Surrogate-model predictions

Calculations on an Al_Hf substitution next to Na substituting for Si in hafnon, HfSiO4 with ML-predicted HSE06 (remark: shallow levels aren't counted) yield a -3/-4 level, VBM-referenced of 3.39 eV. Calculations on a nearest-neighbor pair of substitutional Si on the Ce sublattice and P replacing an O atom in fluorite CeO2 with estimated HSE06 (remark: shallow levels aren't counted) yield a transition level above valence band (+1/-1) of 2.3 eV. With ML-predicted HSE06, we obtain for Ag on Si's site next to Pd on Si's site in 4H-SiC (remark: shallow levels aren't counted) a location of ε(0/-1) above the valence band edge of 0.91 eV. With ML-HSE06, we obtain for the nearest-neighbour pair of F at a site normally held by O and the Zn_La substitutional defect in rhombohedral LaAlO3 (remark: shallow levels aren't counted) a +2/+1 level relative to the VBM of 0.24 eV. Calculations on C on Al's site next to Sn on Al's site in alpha-Al2O3 [R-3c] with ML-predicted HSE06 (remark: shallow levels aren't counted) yield a transition level for -2/-3 relative to the VBM of 6.14 eV. With ML-predicted HSE06, we obtain for a hafnium atom occupying a silicon lattice site paired with the vanadium interstitial in α-quartz SiO2 [#154] (remark: shallow levels aren't counted) a (2+/+) defect level above the top of the valence band of 3.07 eV. Calculations on the first-neighbour pair formed by one Na atom in place of a host Hf atom and the Ag_Hf substitutional defect in Hf0.5Zr0.5O2 in hafnia's polar orthorhombic form, with Hf and Zr in alternate (001) planes with surrogate HSE06 (remark: shallow levels aren't counted) yield a transition level above valence band (-5/-6) of 2.43 eV. Calculations on interstitial Cl next to interstitial H in C [Fd-3m] with ML-HSE06 (remark: shallow levels aren't counted) yield a transition level above valence band (0/-1) of 5.04 eV. With ML-predicted HSE06, we obtain for a Si_Y substitution paired with an extra, interstitial K atom in bixbyite Y2O3 (remark: shallow levels aren't counted) a transition level above valence band (+3/+2) of 0.48 eV. Calculations on a complex of Mo in place of one Ca atom and a Be atom at an interstitial site in CaF2 [Fm-3m] with ML-estimated HSE06 (remark: shallow levels aren't counted) yield a ε(+1/0) − E_V of 6.42 eV. With ML-estimated HSE06, we obtain for the Cl-on-O substitution adjacent to Na at an interstitial site in monoclinic ZrO2 (remark: shallow levels aren't counted) a +4/+2 level, VBM-referenced of 0.41 eV. With ML-estimated hybrid DFT (HSE06), we obtain for interstitial C next to interstitial vanadium (V, which isn't a vacancy) in rutile TiO2 [P42/mnm] (remark: shallow levels aren't counted) a transition level above valence band (+4/+3) of 2.05 eV. With ML-predicted HSE06, we obtain for a complex of Sc substituting for Ge and a W atom occupying a Ge site in rutile GeO2 [P42/mnm] (remark: shallow levels aren't counted) a +1/0 level, VBM-referenced of 3.09 eV. With ML-HSE06, we obtain for the Fe_i defect adjacent to the Y-on-Hf substitution in monoclinic HfO2 [P21/c] (remark: shallow levels aren't counted) a transition level above valence band (+2/+1) of 2.1 eV. Calculations on a F atom occupying an O site paired with an extra, interstitial Cr atom in A-La2O3 with estimated HSE06 (remark: shallow levels aren't counted) yield a ε(+1/0) above the valence band maximum of 4.51 eV. Calculations on O at a site normally held by Zr with one Fe atom in place of a host Si atom as its nearest neighbour in zircon, ZrSiO4 with surrogate HSE06 (remark: shallow levels aren't counted) yield a position of the +1/0 level above the VBM of 1.26 eV. With ML-HSE06, we obtain for Al on Ge's site next to interstitial C in Ge-I (remark: shallow levels aren't counted) a thermodynamic +1/0 level above the valence band of 0.08 eV. With ML-HSE06, we obtain for interstitial Cl with a single P atom replacing B as its nearest neighbour in cubic BN (remark: shallow levels aren't counted) a ε(+2/+1) − E_V of 2.11 eV. With surrogate HSE06, we obtain for Li at an In site paired with Se replacing a P atom in zinc-blende InP (remark: shallow levels aren't counted) a ε(0/-1) referenced to the valence band edge of 0.1 eV. Calculations on the Bi-on-Si substitution as a nearest neighbour of an interstitial Cu atom in silicon with ML-estimated HSE06 (remark: shallow levels aren't counted) yield a location of ε(+2/+1) above the valence band edge of 0.62 eV. With ML-HSE06, we obtain for F in place of one O atom paired with Hf at a Zn site in B4 ZnO (remark: shallow levels aren't counted) a +3/+1 level relative to the VBM of 2.32 eV. With estimated HSE06, we obtain for P on O's site next to interstitial Cu in β-Ga2O3 [C2/m] (remark: shallow levels aren't counted) a (+1/0) level measured from the valence band maximum of 2.29 eV. Calculations on B on W's site next to Se on S's site in 2H-WS2 [P63/mmc] with estimated HSE06 (remark: shallow levels aren't counted) yield a location of ε(-1/-2) above the valence band edge of 0.69 eV. With estimated HSE06, we obtain for the N_O-H_i pair in rutile SnO2 (remark: shallow levels aren't counted) a +6/+5 level relative to the VBM of 0.29 eV. With ML-predicted HSE06, we obtain for C on O's site next to a vacancy of O in wurtzite BeO (remark: shallow levels aren't counted) a E(0/-2) − E_VBM of 5.69 eV. Calculations on a nearest-neighbor pair of bromine at an oxygen site and an aluminum atom occupying a gallium site in InGaZnO4 [P2/m] (an ordered alloy) with ML-predicted HSE06 (remark: shallow levels aren't counted) yield a +3/+2 level, VBM-referenced of 0.09 eV. Calculations on C on Ga's site next to interstitial K in zinc-blende GaAs [F-43m] with ML-HSE06 (remark: shallow levels aren't counted) yield a transition level above valence band (+2/0) of 0.81 eV.